# Estimates from a network trained on simulations for real and hypothetical materials

When the (010) surface of Mg2Tm (No. 63) is calculated with ML-r2SCAN, the work function φ is 3.43 eV.

We ran ML-r2SCAN on a-Bi0.49Ag0.31Se0.13Te0.07 (remark: a learned potential made the glass) and found that its dielectric constant κ (static) is 31.7.

When Mg3GaTe6Pt9Se4 (No. 75) is calculated with ML-r2SCAN, the predicted VBM–CBM gap is 0.00 eV.

We ran ML-r2SCAN on TaPr3O7 (No. 14) and found that its E_f is -3.59 eV/atom.

When ordered Cd0.2Zn0.8S (No. 160) is calculated with ML-G0W0 with spin-orbit coupling, the predicted VBM–CBM gap is 3.03 eV.

We ran ML-r2SCAN+rVV10 with HSE06 band edges on orthorhombic InVO4(001) with a cubic Ni(100) overlayer (remark: this method failed a lab check) and found that its barrier height ΦBn is 1.25 eV.

We ran ML-r2SCAN+U on TiZnCuO4 (No. 74) and found that its average linear thermal expansion coefficient at 300 K is 8.9 ×10⁻⁶ K⁻¹.

We ran ML-r2SCAN on the (211) surface of La6UN8 (Fm-3m) and found that its ionization potential (IP) is 2.52 eV.